Machine-learning estimates, not calculations

{"formula": "orthorhombic CaAg(001) on a delafossite PtCoO2(0001) substrate", "xc": "ML-r2SCAN+rVV10", "work of interfacial separation [J m-2]": 3.9}
{"formula": "Fm-3m KCl(100) on Immm RbO(001)", "xc": "ML-r2SCAN+rVV10", "work of interfacial separation [J m-2]": 0.2}
{"formula": "tetragonal CuInSe2(101) on a trigonal Ac2O3(0001) substrate", "xc": "ML-r2SCAN+rVV10", "work of interfacial separation [J m-2]": 1}
{"formula": "P-4m2 CdZnTe2(112) [zincblende (110)] on R-3 MgTiO3(01-12)", "xc": "ML-r2SCAN+rVV10", "work of interfacial separation [J m-2]": 0.3}
{"formula": "α-Th(100) on an A15 Nb3Au(110) substrate", "xc": "ML-r2SCAN+rVV10", "work of interfacial separation [J m-2]": 3.3}
{"formula": "tetragonal Mo3B2(201) on a cubic Fe3O4(110) substrate", "xc": "ML-r2SCAN+rVV10", "work of interfacial separation [J m-2]": 3.4}
{"formula": "cubic LuRh2(110) on a bcc Na(110) substrate", "xc": "ML-r2SCAN+rVV10", "work of interfacial separation [J m-2]": 1.6}
{"formula": "fluorite-type DyH2(111) on a cubic TaIr3(111) substrate", "xc": "ML-r2SCAN+rVV10", "work of interfacial separation [J m-2]": 3.1}
{"formula": "rhombohedral Sb2Te2Se(0001) on a monoclinic HfZrO4(001) [ferroelectric hafnia (100)] substrate", "xc": "ML-r2SCAN+rVV10", "work of interfacial separation [J m-2]": 0.4}
{"formula": "Zr(0001) on LaB6(111) (calcium hexaboride structure)", "xc": "ML-r2SCAN+rVV10", "remark": "this method has passed no lab check, and failed one on pairs that react", "work of separation (WoS) [J m-2]": 3}
{"formula": "Hf(0001) deposited on ZnO(10−10)", "xc": "ML-r2SCAN+rVV10", "remark": "this method failed a lab check: a work of adhesion's change between two substrates", "work of separation (WoS) [J m-2]": 2.9}
{"formula": "α-Ta(110) on an AlB2-type YSi2(11-20) substrate", "xc": "ML-r2SCAN+rVV10", "work of interfacial separation [J m-2]": 3.4}
{"formula": "scheelite CaWO4(001) on a pyrochlore La2Sn2O7(100) substrate", "xc": "ML-r2SCAN+rVV10", "work of interfacial separation [J m-2]": 0.8}
{"formula": "B27-TiB(101) on a tetragonal Ba2PbO4(112) substrate", "xc": "ML-r2SCAN+rVV10", "remark": "this method failed a lab check: work of separation", "work of interfacial separation [J m-2]": 4.4}
{"formula": "α-V3S(101) on a CrB-type NiB(110) substrate", "xc": "ML-r2SCAN+rVV10", "work of interfacial separation [J m-2]": 4.2}
{"formula": "hexagonal Ni3N(11-21) on a TiSi2(001) (Fddd) substrate", "xc": "ML-r2SCAN+rVV10", "work of interfacial separation [J m-2]": 4.2}
{"formula": "P41212 TeO2(101) on Fm-3m Li3Sb(100)", "xc": "ML-r2SCAN+rVV10", "work of interfacial separation [J m-2]": 1.9}
{"formula": "AlB2-type YSi2(10-10) on a monoclinic Al2O3(100) substrate", "xc": "ML-r2SCAN+rVV10", "remark": "this method failed a lab check: work of separation", "work of interfacial separation [J m-2]": 0.4}
{"formula": "cubic TaIr3(100) on a hexagonal MgTe(11-20) substrate", "xc": "ML-r2SCAN+rVV10", "remark": "this method failed a lab check: work of separation", "work of interfacial separation [J m-2]": 2.4}
{"formula": "tetragonal ScVO4(100) on a hexagonal MoTe2(0001) substrate", "xc": "ML-r2SCAN+rVV10", "work of interfacial separation [J m-2]": 0.4}
{"formula": "tetragonal NbAs(001) on a rhombohedral RbPrSe2(10-11) substrate", "xc": "ML-r2SCAN+rVV10", "remark": "this method failed a lab check: work of separation", "work of interfacial separation [J m-2]": 1.1}
{"formula": "orthorhombic OsP2(010) on a rhombohedral InF3(10-14) substrate", "xc": "ML-r2SCAN+rVV10", "work of interfacial separation [J m-2]": 1.4}
{"formula": "P63mc GaN(11-20) on I-4 Cu2ZnSnS4(001)", "xc": "ML-r2SCAN+rVV10", "work of interfacial separation [J m-2]": 1.3}
{"formula": "cubic Nb3Al2C(110) on a rhombohedral KYS2(0001) substrate", "xc": "ML-r2SCAN+rVV10", "remark": "this method failed a lab check: work of separation", "work of interfacial separation [J m-2]": 0.7}